Machine-learning estimates, not calculations

| Compound | Method | Remark | Work of interfacial separation [J/m²] |
|---|---|---|---|
| WC (10-11) (P-6m2)/IrO2 (100) (P42/mnm) stack | ML-r2SCAN+rVV10 | - | 4.2 |
| Pm-3m LaPb3(111) on Fm-3m PrH2(111) | ML-r2SCAN+rVV10 | - | 1.1 |
| Mg (0001) (P63/mmc)/Sr3SiO5 (110) (P4/ncc) stack | ML-r2SCAN+rVV10 | this method failed a lab check: work of separation | 0.7 |
| LaZn (100) (Pm-3m)/B6O (10-11) (R-3m) stack | ML-r2SCAN+rVV10 | this method failed a lab check: work of separation | 3.5 |